| Formula | Functional | Interface energy per unit area [J/m^2] |
|---|---|---|
| GaP(110) covered by CaPb3 | ML-DFT (r2SCAN) | 0.3 |
| ZnSe(110) covered by Pt2Si | ML-DFT (r2SCAN) | 1.2 |
| CdSe(10-10) covered by Ir | ML-DFT (r2SCAN) | 1.7 |
| GaAs(110) covered by ScGe | ML-DFT (r2SCAN) | -0.3 |
| Si(001) covered by Mg2Y | ML-DFT (r2SCAN) | -0.2 |
| V3Si on AlGaAs2(110) | ML-DFT (r2SCAN) | 1.1 |
| ZnTe(001) covered by ScAu | ML-DFT (r2SCAN) | 0.0 |
| PdSb2 on ZnO(000-1) | ML-DFT (r2SCAN) | 1.3 |
| GaN(10-10) covered by ScSn2 | ML-DFT (r2SCAN) | 0.1 |
| ZnO(000-1) covered by C49-TiSi2 | ML-DFT (r2SCAN) | -1.6 |
| ScIr on Ge(001) | ML-DFT (r2SCAN) | 0.7 |
| Pd2Ga on Si(110), with segregated La | ML-DFT (r2SCAN) | 0.0 |